Estimated by a model fitted to DFT

formula; symmetry; system; functional; result
SiC; F-43m; Nb on the Si site paired with a Si vacancy in charge state 0, 3C; surrogate r2SCAN; diffusion barrier 4.5 eV
SnO2; P42/mnm; Ge interstitial, q = +4, rutile; ML-estimated r2SCAN; migration barrier 0.45 eV
La2O3; -; +1 state of I_i, hexagonal; surrogate r2SCAN; long-range migration barrier 0.93 eV
BAs; -; H(i) carrying total charge -1, zinc-blende; ML-r2SCAN; energy barrier for diffusion (excluding formation) 1.14 eV
rock-salt MgO; -; C in interstitial configuration, q = -2; ML-estimated r2SCAN; migration barrier 2.23 eV
ZnSe; -; interstitial In in the +3 charge state, zinc-blende; ML-r2SCAN; hopping barrier for long-range diffusion 1.26 eV
Sc2O3; Ia-3; Te on O moving with a neighbouring V_O in charge state 0, bixbyite; surrogate r2SCAN; diffusion barrier 3.27 eV
BeO; P63mc; interstitially diffusing Bi [+3], wurtzite; surrogate HSE06; migration enthalpy 2.34 eV
CdTe; F-43m; interstitial Si in the +2 charge state, zinc-blende; surrogate r2SCAN; energy barrier for diffusion (excluding formation) 0.69 eV
Al2O3; C2/m; interstitial P atoms in charge state +1, θ-phase; ML-HSE06; migration barrier 0.72 eV
ZnTe; -; Cu on interstitial sites in the +2 charge state, zinc-blende; ML-predicted HSE06; activation energy for migration 0.38 eV
TaN; P-6m2; P on the Ta site paired with a Ta vacancy, WC-type; estimated r2SCAN; long-range migration barrier 3.78 eV